Surrogate-model predictions

Compound & Method & Remark & Work of separation [J m⁻²] \\
\hline
I-42d CuInSe2(103) on P63/mmc MgMoN2(10-10) & estimated r2SCAN+rVV10 & - & 1.48 \\
film of vanadium (100) (Im3̄m) on copper disulfide (110) (Pa3̄) & estimated r2SCAN+rVV10 & - & 5.29 \\
K(110) on Ca-ended CaTiO3(010) (orthorhombic perovskite structure) & estimated r2SCAN+rVV10 & this method failed a lab check: a work of adhesion's change between two substrates & 0.27 \\
film of Y₂BiO₂ (101) (I4/mmm) on Nb₃Te (100) (Pm3̄n) & estimated r2SCAN+rVV10 & - & 2.02 \\
film of Ba₂PCl (0001) (R3̄m) on calcium chloride (100) (Pnnm) & estimated r2SCAN+rVV10 & - & 0.44 \\
Pm-3m NbIr3(100) on I-4 Zr3Te(110) & estimated r2SCAN+rVV10 & - & 5.85 \\
film of Gd₂BiO₂ (001) (I4/mmm) on PtGeSe (100) (Pca2₁) & estimated r2SCAN+rVV10 & this method failed a lab check: work of separation & 2.6 \\
film of magnesium (0001) (P6₃/mmc) on chromium monoboride (010) (Cmcm) & estimated r2SCAN+rVV10 & - & 3.2 \\